α-CaF2(110) covered by orthorhombic Si2CN4(100) by ML-r2SCAN+rVV10 (remark: this method failed a lab check) -> work of separation 1.0 J/m²
HgSe (space group Fm-3m, #225), (1 0 0) slab by ML-r2SCAN+rVV10 -> workfunction 5.2 eV
NaCu2O5 (space group P-1, #2) by ML-r2SCAN+U and HSE06 -> ε_inf 5.3
sulvanite-type TaCu3Te4, W incorporated on the Ta sublattice (W_Ta) by ML-r2SCAN+rVV10 with HSE06 band edges (remark: further charges may be stable) -> (0/+) donor level above the valence band 1.1 eV
Ba(OH)2·3H2O (space group Pnma) by ML-r2SCAN+rVV10 -> conduction-band effective mass 0.5 m_e
TlAlTeO6 (space group P312), (10-10) surface by ML-DFT (r2SCAN) -> ionization potential 7.7 eV
Pd(001)/Ti2N(101) by ML-r2SCAN+rVV10 (remark: this method failed a lab check) -> work of separation 4.2 J/m²
CuAu(101)/YTaO4(010) by ML-r2SCAN+rVV10 with HSE06 band edges -> Φ_Bn 1.5 eV
amorphous tantalum silicon oxide (Si/(Ta+Si) = 0.04) by ML-r2SCAN+rVV10 (remark: a learned potential made the glass) -> formation energy E_f -3.0 eV atom⁻¹
ScRhSe3 (space group R3m, #160), vacant Se site (Va_Se) by ML-r2SCAN+rVV10 with HSE06 band edges (remark: further charges may be stable) -> (0/+) donor level above the valence band 0.4 eV
AgCa2OsO6 (space group C2/m) by ML-DFT (r2SCAN) -> predicted band-gap energy 0.0 eV
a-HfBON (28.1 at.% Hf, 8.9 at.% B, 50.5 at.% O and 12.6 at.% N) by ML-DFT (r2SCAN) (remark: a learned potential made the glass) -> static dielectric constant ε_0 18
interface between largely disordered MoPt and HfO2, interfacial oxygen 4.5 nm⁻² by ML-DFT (r2SCAN) (remark: a learned potential made the glass; this method failed a lab check) -> effective work function 5.0 eV
amorphous aluminum silicon scandium oxide (Si/(Al+Si+Sc) = 0.24, Sc/(Al+Si+Sc) = 0.16) by an ML model of a learned potential -> density ρ 2.9 g/cm3
TaLaO4 (space group Pnna, #52), La on the Ta site (La_Ta) by ML-DD-RSH-CAM (remark: further charges may be stable) -> (0/+) donor level above the valence band 1.8 eV
Ni3As2P4 (space group Pbca, #61), (1 0 0) slab by ML-RPBE -> E_ad of H using RPBE -0.2 eV